Estimated by a model fitted to DFT

Zr(0001) on CoSi(110) (FeSi structure) by ML-r²SCAN+rVV10 (remark: this method has passed no lab check, and failed one on pairs that react) -> work of separation 3.9 J/m²
β-Ta2N(10-10)/orthorhombic Ti3B4(001) junction by ML-r²SCAN+rVV10 -> work of separation 3.6 J/m²
trigonal Co2AlSi2(0001)/rhombohedral PdCoO2(01-12) junction by ML-r²SCAN+rVV10 -> work of separation 2.3 J/m²
I4/mmm Y2BiO2(103) on F-43m GaAs(110) by ML-r²SCAN+rVV10 (remark: this method failed a lab check: work of separation) -> work of separation 0.7 J/m²
orthorhombic Hf3AlN(001)/rhombohedral PtTe(0001) junction by ML-r²SCAN+rVV10 -> work of separation 1.9 J/m²
I4/mmm In(101) on C2/c LaNbO4(110) by ML-r²SCAN+rVV10 (remark: this method failed a lab check: work of separation) -> work of separation 0.6 J/m²
hexagonal LaCu2(0001)/hexagonal Sr3GaN3(0001) junction by ML-r²SCAN+rVV10 (remark: this method failed a lab check: work of separation) -> work of separation 1.8 J/m²
Pnnm CuSe2(010) on P213 FeSi(110) by ML-r²SCAN+rVV10 (remark: this method failed a lab check: work of separation) -> work of separation 1.8 J/m²